Surrogate-model predictions

I on O's site next to interstitial Li in bixbyite In2O3 (space group Ia-3) was studied in ML-predicted hybrid DFT (HSE06) (remark: shallow levels aren't counted), where its (4+/2+) defect level above the top of the valence band equals 0.29 eV.
Li on Al's site next to Na on Al's site in wurtzite AlN (space group P63mc) was studied in estimated hybrid DFT (HSE06) (remark: shallow levels aren't counted), where its (2-/3-) defect level above the top of the valence band equals 2.31 eV.
Within estimated hybrid DFT (HSE06), N on O's site next to Sn on Al's site in α-Al2O3 (space group R-3c) (remark: shallow levels aren't counted) is found to have a (4+/2+) defect level above the top of the valence band of 0.52 eV.